crystal, symmetry, case, functional, VBM depth below vacuum [eV]
(010) Sr4BiNTe surface, Cmcm, from the bulk band edges, ML-r2SCAN+rVV10, 3.23
Cs2AlCuBiMoO8, P21/c, "(010) surface, from the bulk band edges", ML-r2SCAN+U, 4.43